Surrogate-model predictions

We ran ML-r2SCAN+rVV10 on a CuAlO2(01-12) [R-3m]/InP(110) [F-43m] stack and found that its work of separation (WoS) is 0.83 J m⁻².
We ran ML-r2SCAN+rVV10 on Fm-3m LaTe(100) on Pm-3m TmIn3(100) and found that its work of separation (WoS) is 1.64 J m⁻².
When a NiAs(10-10) [P6_3/mmc]/HfMo2(100) [Fd-3m] stack is calculated with ML-r2SCAN+rVV10, the work of separation (WoS) is 3.93 J m⁻².
We ran ML-r2SCAN+rVV10 on a Zr3Ge(100) [P4_2/n]/Rh(110) [Fm-3m] stack and found that its work of separation (WoS) is 5.38 J m⁻².
When an YZn(100) [Pm-3m]/ScAl3(111) [Pm-3m] stack is calculated with ML-r2SCAN+rVV10, the work of separation (WoS) is 2.41 J m⁻².
We ran ML-r2SCAN+rVV10 on F-43m LiAlSi(110) on Pm-3m Sr3BiN(110) and found that its work of separation (WoS) is 0.76 J m⁻².
We ran ML-r2SCAN+rVV10 on a TaO2(110) [P4_2/mnm]/ZrO2(001) [P4_2/nmc] stack (remark: this method failed a lab check: work of separation) and found that its work of separation (WoS) is 1.89 J m⁻².
When a Nb2B3(010) [Cmcm]/LaMg(110) [Pm-3m] stack is calculated with ML-r2SCAN+rVV10, the work of separation (WoS) is 3.09 J m⁻².
We ran ML-r2SCAN+rVV10 on a Ta2B(001) [I4/mcm]/AlInP2(001) [P-4m2] [zincblende (100)] stack (remark: this method failed a lab check: work of separation) and found that its work of separation (WoS) is 2.83 J m⁻².
We ran ML-r2SCAN+rVV10 on a Ca3BN3(110) [P4/mmm]/SeO2(100) [P4_2/mbc] stack and found that its work of separation (WoS) is 1 J m⁻².
When a ScPd3(111) [Pm-3m]/Fe3Al2Si4(010) [Cmcm] stack is calculated with ML-r2SCAN+rVV10, the work of separation (WoS) is 3.38 J m⁻².
When P-6m2 ZrTe(11-20) on I4/mcm CoSn2(100) is calculated with ML-r2SCAN+rVV10, the work of separation (WoS) is 1.44 J m⁻².
When an Yb(100) [Fm-3m]/LaCrO3(001) [Pnma] stack is calculated with ML-r2SCAN+rVV10 (remark: this method failed a lab check: work of separation), the work of separation (WoS) is 1.97 J m⁻².
We ran ML-r2SCAN+rVV10 on Al3Sc(111) on top of Si2N2O(010) (remark: this method failed its lab check) and found that its interfacial cleavage energy is 2.08 J m⁻².
When a ZrB12(110) [Fm-3m]/Cu2SnTe3(010) [Imm2] stack is calculated with ML-r2SCAN+rVV10, the work of separation (WoS) is 1.55 J m⁻².
We ran ML-r2SCAN+rVV10 on a GaSe(0001) [P-6m2]/Bi2O2Se(112) [I4/mmm] stack and found that its work of separation (WoS) is 0.32 J m⁻².